# Predictions of a model fitted to DFT for materials that may not exist (not first-principles results)

1. Co4HfSi2 (P42/mnm, No. 136): ML-r²SCAN, quasi-harmonic to first order r²SCAN orientation-averaged coefficient of linear thermal expansion at 300 K 9.3 10⁻⁶/K
2. Ge2HfRu3 (C2/m, No. 12): ML-r²SCAN, quasi-harmonic to first order r²SCAN orientation-averaged coefficient of linear thermal expansion at 300 K 7.4 10⁻⁶/K
3. GeHfO7Tb2 (I41/amd, No. 141): ML-DFT (r2SCAN) mean linear CTE at 300 K 6.2 10⁻⁶/K
4. CsDyZnTe3 (Cmcm): ML-r²SCAN+rVV10, quasi-harmonic to first order r²SCAN orientation-averaged coefficient of linear thermal expansion at 300 K 20.1 10⁻⁶/K
5. ZnSnO2 (Pnnm): ML-r²SCAN, quasi-harmonic to first order r²SCAN orientation-averaged coefficient of linear thermal expansion at 300 K 11.7 10⁻⁶/K
6. RaZn2BSbO7 (C2/c): ML-r²SCAN+rVV10, quasi-harmonic to first order r²SCAN orientation-averaged coefficient of linear thermal expansion at 300 K 5.3 10⁻⁶/K
7. Co17Hf3Mg3Pt6W (F-43m, No. 216): ML-r²SCAN, quasi-harmonic to first order r²SCAN orientation-averaged coefficient of linear thermal expansion at 300 K 10.4 10⁻⁶/K
8. Ga3InS5 (P21, No. 4): ML-r²SCAN+rVV10, quasi-harmonic to first order r²SCAN orientation-averaged coefficient of linear thermal expansion at 300 K 14.4 10⁻⁶/K